Estimates for ideal, clean interfaces

estimated r²SCAN+rVV10 gives CuScS$_{2}$(11$\bar{2}$0) (P3m1)/CdSiAs$_{2}$(101) (I$\bar{4}$2d) an ideal work of separation of 0.54 J m⁻².
estimated r²SCAN+rVV10 predicts that PtTe$_{2}$(0001) (P$\bar{3}$m1)/RbI(110) (Fm$\bar{3}$m) (remark: this method failed a lab check: work of separation) has an ideal work of separation of 0.23 J m⁻².